Q: What does ML-r²SCAN give for Ba2Cu20Ge19 (P1, No. 1)?
A: The estimated bandgap energy is 0.00 eV.

Q: What does ML-r²SCAN give for the (110) surface of LiCuIn2S4 (I-4)?
A: The surface energy γ is 0.60 J/m^2.

Q: What does an ML model of a dielectric-dependent hybrid + spin-orbit coupling give for the interface of LaGaO3 with BaZr0.75Hf0.25O3 (substrate: BaZrO3(001)) (remark: this method failed a lab check)?
A: The conduction-band offset (BaZr0.75Hf0.25O3 minus LaGaO3) is 0.15 eV.

Q: What does ML-HSE give for C on As's site in Be2SnSiAs4 (I-4) (remark: further charges may be stable)?
A: The transition level ε(0/-1) measured from the VBM is 0.04 eV.

Task: estimate the ML-r²SCAN result for Hf3VCu5As6 (P3m1).
Answer: shear modulus G 54 GPa

Task: estimate the ML-r2SCAN+U result for SrMn2VO4(AsO4) (I-42d, No. 122).
Answer: shear modulus G 36.5 GPa

Task: estimate the ML-r²SCAN result for Ga24Al7SbN32 (P1).
Answer: static relative permittivity 11.1

Task: estimate the ML-r²SCAN result for Ac18Pb12O5 (Pc, No. 7) (evaluated at temperature T = 300 K).
Answer: κL (isotopically pure) 0.92 W/(m K)

Q: What does an ML model of the study of a defect (r2SCAN+rVV10, against HSE06's band edges) give for interstitial H in Cd2RuCl6 (Pnnm, No. 58) (remark: further charges may be stable)?
A: The ΔHf of the defect at EF = E_VBM + Eg/2 in its most favorable growth limit is 1.88 eV.

Q: What does ML-r²SCAN give for the (010) surface of LiReO3 (P2/c, No. 13)?
A: The work function Φ is 4.25 eV.

Q: What does ML-r2SCAN with HSE06's shift give for amorphous Ta2O5-TiO2 (49.6 mol% TiO2, balance Ta2O5) (remark: a learned potential made the glass; this method failed a lab check)?
A: The estimated E_Tauc is 4.33 eV.

Q: What does ML-r²SCAN give for the (0001) surface of KZn4P3 (R-3m, No. 166)?
A: The surface energy γ is 0.49 J/m^2.

Task: estimate the ML-r2SCAN+rVV10 result for La6US12 (R-3).
Answer: mh* 3.02 m_0

Q: What does ML-r2SCAN+rVV10 give for Au(111)/ML GaSe?
A: The energy per unit area to separate the interface into unrelaxed slabs is 0.50 J/m^2.

Task: estimate the ML-r2SCAN+rVV10 result for Ac2TeSe2 (P-3m1, No. 164).
Answer: enthalpy of formation -2.22 eV per atom

Task: estimate the ML-HSE result for half-Heusler FeTiTe.
Answer: clamped-ion dielectric permittivity ε(∞) 17.1

Task: estimate the ML-r2SCAN+rVV10 with HSE06 band edges result for trigonal SiO2(10-10) covered by SiC(111)B [F-43m].
Answer: valence-band offset (SiC minus SiO2) 2.95 eV

Q: What does ML-r2SCAN with HSE06 band edges give for a native O interstitial in Ra6YBi2Cl3O9 (P4/nmm, No. 129) (in the growth regime where the defect forms most readily) (remark: further charges may be stable)?
A: The ΔHf (EF = E_VBM + Eg/2) is 0.28 eV.

Q: What does ML-r2SCAN with HSE06 band edges give for a vacant S site in K2Li2PuS4 (C2/m, No. 12) (in the growth regime where the defect forms most readily) (remark: further charges may be stable)?
A: The ΔHf (EF = E_VBM + Eg/2) is 0.44 eV.

Task: estimate the ML-r²SCAN result for amorphous Al2O3/Ta2O5-doped MgO (13.9 mol% Al2O3 and 6.6 mol% Ta2O5) (remark: a learned potential made the glass).
Answer: static k value 11.3

Task: estimate the ML-r2SCAN+rVV10 result for the (110) surface of Ga3AsSe3 (Pmn2_1, No. 31).
Answer: ionization potential (IP) 5.83 eV

Q: What does ML-r2SCAN+rVV10 give for the (010) surface of NiSn3Ge8Te12 (P1, No. 1)?
A: The surface energy γ is 0.35 J/m^2.

Task: estimate the ML-r2SCAN+rVV10 result for the (111) surface of Li3Y3Sb6CS14 (I4/mmm).
Answer: work function Φ 4.70 eV

Q: What does ML-r2SCAN+rVV10 give for a film of hexagonal V2AlC(0001) on tetragonal BaTiO3(100) (remark: this method failed a lab check)?
A: The ideal work of separation is 3.09 J/m^2.